{"formula": "Sr3Al2O6", "sg": "R3c", "xc": "ML-DFT-r2SCAN", "bulk modulus [GPa]": 88}
{"formula": "LiY2Co8Al6Ge2", "sg": "P4/mmm", "xc": "ML-DFT-r2SCAN", "bulk modulus [GPa]": 109}
{"formula": "LiAl2(PO4)2F·4H2O", "sg": "Pba2", "xc": "ML-r2SCAN+rVV10", "bulk modulus [GPa]": 74}
{"formula": "Zn2SiTe3", "sg": "Cmc21", "xc": "ML-r2SCAN+rVV10", "bulk modulus [GPa]": 46}